crystal  symmetry  functional  solar absorptance of an opaque sample [%]
tetragonal HfNZn  I4mm  ML-r2SCAN  49.0
orthorhombic Ge<sub>3</sub>TiY<sub>2</sub>  Fmmm  ML-r2SCAN  48.3
hexagonal In<sub>3</sub>PtSn<sub>2</sub>Y<sub>3</sub>  P-62m  ML-r2SCAN  47.4
hexagonal Sr<sub>2</sub>TeZn<sub>2</sub>  P6<sub>3</sub>/mmc  ML-r²SCAN+rVV10  56.2
rhombohedral Au<sub>7</sub>La<sub>2</sub>PdPt<sub>3</sub>Zn<sub>10</sub>  R3  ML-r2SCAN  32.0
hexagonal Ga<sub>7</sub>Mn<sub>3</sub>Ni<sub>7</sub>Pt<sub>3</sub>Y<sub>2</sub>  P6/mmm  ML-r2SCAN  40.3
hexagonal C<sub>2</sub>ScTc  P6<sub>3</sub>/mmc  ML-r2SCAN  51.6
Co5Mg  Cmmm  ML-r2SCAN  31.0
SrTiAgSi2  I-4m2  ML-r2SCAN  53.2
monoclinic B<sub>11</sub>CEu<sub>2</sub>Os<sub>2</sub>Ti<sub>6</sub>  Pm  ML-r2SCAN  47.3
hexagonal CuGaLa  P6<sub>3</sub>/mmc  ML-r2SCAN  40.8
cubic Ag<sub>7</sub>Pd  Fm-3m  ML-r2SCAN  19.0
tetragonal ordered Nb<sub>7</sub>Al<sub>0.5</sub>Ga<sub>0.5</sub>  P4/mmm  ML-r2SCAN  31.8
orthorhombic GeIn<sub>5</sub>La<sub>6</sub>  Cmmm  ML-r2SCAN  38.5
tetragonal AlAu<sub>9</sub>Zn<sub>2</sub>  P4/mmm  ML-r2SCAN  23.1
monoclinic Mg<sub>2</sub>SiZn  P2<sub>1</sub>/m  ML-r2SCAN  41.8
hexagonal BMgNi<sub>4</sub>  P6/mmm  ML-r2SCAN  36.5
tetragonal Ga<sub>5</sub>NbVZn  I4/mmm  ML-r2SCAN  47.8
AgCd2InSe2S2  Pm  ML-r²SCAN+rVV10  79.1
Nb2Al3Ru  R-3m  ML-r2SCAN  41.6
orthorhombic MgRh<sub>3</sub>  Imm2  ML-r2SCAN  28.6
orthorhombic BeLaNi<sub>4</sub>Sr  Pnma  ML-r2SCAN  41.8
tetragonal Bi<sub>4</sub>RhSr<sub>4</sub>  P4<sub>2</sub>/nmc  ML-r²SCAN+rVV10  58.1
Mn6SbTe3Se2  C2/m  ML-r²SCAN+rVV10  58.7